{"compound": "RbClO4", "space_group": "Pnma", "method": "ML-r2SCAN meta-GGA", "effective mass of electrons [m_e]": 0.6}
{"compound": "orthorhombic As2 Mg1 Sr2", "space_group": "Cmc21", "system": "Fe substituting for Mg", "method": "ML-HSE06 hybrid DFT", "remark": "further charges may be stable", "(−1/0) thermodynamic transition level above the valence band edge [eV]": 1.5}